| Compound | Symmetry | Method | Square root of the mean-square Fermi velocity [×10⁵ m/s] |
|---|---|---|---|
| Zn$_{2}$Ni$_{5}$Ir$_{10}$PdRh$_{12}$ | Cm, #8 | ML-DFT-r2SCAN | 2.60 |
| TiPd$_{4}$Zn$_{3}$ | P2$_{1}$, #4 | ML-DFT-r2SCAN | 3.60 |
| Th$_{2}$NiAuAl$_{6}$ | P4mm, #99 | ML-DFT-r2SCAN | 5.60 |
| Gd9Sb5O5 | P4/n | ML-r2SCAN+rVV10 | 3.96 |
| Ag$_{4}$Sc$_{2}$Zn$_{3}$ | C2/m, #12 | ML-DFT-r2SCAN | 5.15 |
| CaHfIr$_{2}$ | P4/mmm, #123 | ML-DFT-r2SCAN | 7.82 |
| Sc$_{5}$VIr$_{2}$ | I4/mmm, #139 | ML-DFT-r2SCAN | 2.52 |
| Y2AgAu4Si3 | P-4m2 | ML-DFT-r2SCAN | 6.92 |
| Ba2P4SnAs3 | P4mm | ML-DFT-r2SCAN | 6.87 |
| Hf$_{3}$VPd$_{2}$ | P4/mmm, #123 | ML-DFT-r2SCAN | 3.38 |
| Y$_{4}$GeSiS$_{2}$ | I$\bar{4}$m2, #119 | ML-DFT-r2SCAN | 5.18 |
| BaSi2AlIn | P4/mmm | ML-DFT-r2SCAN | 7.41 |
| Hf$_{2}$TiNi$_{4}$S$_{4}$ | Pm, #6 | ML-DFT-r2SCAN | 1.69 |
| CaTi$_{3}$Ag$_{4}$ | P4/mmm, #123 | ML-DFT-r2SCAN | 3.27 |
| NbGe | P212121 | ML-DFT-r2SCAN | 2.83 |
| Ti$_{2}$Ru$_{3}$ | Fdd2, #43 | ML-DFT-r2SCAN | 2.53 |
| CaScPt$_{4}$Al$_{2}$ | P$\bar{6}$m2, #187 | ML-DFT-r2SCAN | 5.84 |
| SPt5 | Cmmm | ML-DFT-r2SCAN | 3.69 |
| InCrOSe | P4/nmm | ML-DFT-r2SCAN | 5.55 |
| LaMg | Pm$\bar{3}$m, #221 | ML-DFT-r2SCAN | 3.80 |
| YRu$_{2}$B$_{6}$ | Amm2, #38 | ML-DFT-r2SCAN | 3.65 |
| Sc$_{3}$Pt$_{7}$Ga$_{2}$ | R$\bar{3}$m, #166 | ML-DFT-r2SCAN | 3.79 |
| IrCaCu2 | R-3m | ML-DFT-r2SCAN | 4.70 |
| Ta$_{4}$GaGeC$_{2}$ | P$\bar{6}$m2, #187 | ML-DFT-r2SCAN | 5.90 |